amorphous Al<sub>2</sub>O<sub>3</sub> covered by crystalline Zr<sub>3</sub>HfN<sub>4</sub>
functional: ML-DFT-r2SCAN
remark: a learned potential made the glass
unrelaxed work of separation: 1.3 J/m²

orthorhombic Ge<sub>4</sub>LaN<sub>6</sub> in Cmcm, orthorhombic
functional: ML-DFT-r2SCAN
estimated band gap: 0.0 eV

monoclinic BiCaF<sub>7</sub> in P2<sub>1</sub>/m, monoclinic
functional: ML-DFT-r2SCAN
hole mass: 8 m_e

tetragonal Pt<sub>4</sub>Zn<sub>3</sub> in I4/mmm, tetragonal
functional: ML-DFT-r2SCAN
bulk modulus: 200 GPa

a-Se<sub>0.58</sub>Si<sub>0.42</sub>
functional: ML-r2SCAN+D3
remark: a learned potential made the glass
estimated gap without tail states: 2.2 eV

Sr<sub>0.5</sub>Ca<sub>0.5</sub>SnO<sub>3</sub>/Sr<sub>0.5</sub>Pb<sub>0.5</sub>TiO<sub>3</sub> heterojunction, pseudomorphic on La<sub>0.5</sub>Y<sub>0.5</sub>Ga<sub>0.5</sub>Sc<sub>0.5</sub>O<sub>3</sub>(001)
functional: an ML model of a dielectric-dependent hybrid with spin–orbit coupling
remark: this method failed a lab check
electron barrier from the first layer into the second: -0.5 eV

monoclinic BaO<sub>8</sub>TeV<sub>2</sub> in P2<sub>1</sub>/c, monoclinic
functional: ML-DFT-r2SCAN
electron effective mass: 8 electron masses

amorphous HfSiO<sub>4</sub> covered by PdZn
functional: ML-DFT-r2SCAN
remark: a learned potential made the glass
unrelaxed work of separation: 0.6 J/m²